Estimated by a model fitted to DFT

At the ML-predicted HSE06 level, a single Fe interstitial as a nearest neighbour of Si at a site normally held by Hf in polar orthorhombic HfO2 (remark: shallow levels aren't counted) shows a transition level above valence band (-3/-4) of 5.64 eV.
According to surrogate HSE06, a complex of substitutional B on the Zr site and the Nb_Zr substitutional defect at nearest-neighbour separation in monoclinic ZrO2 (remark: shallow levels aren't counted) has a ε(+2/+1) − E_V of 0.57 eV.
At the surrogate HSE06 level, a nearest-neighbor pair of a Na_i interstitial and substitutional S on the Si sublattice in diamond cubic Si (remark: shallow levels aren't counted) shows a ε(+2/+1) above the valence band maximum of 0.09 eV.
According to estimated HSE06, the nearest-neighbour configuration of substitutional Na on the Hf site and Zr on the Hf sublattice in HfZrO4 [Pc] (an ordered alloy) (remark: shallow levels aren't counted) has a ε(0/-1) − E_V of 1.01 eV.
At the ML-HSE06 level, Be on Al's site next to N on O's site in α-Al2O3 (remark: shallow levels aren't counted) shows a +3/+2 charge-state transition energy above the VBM of 0.86 eV.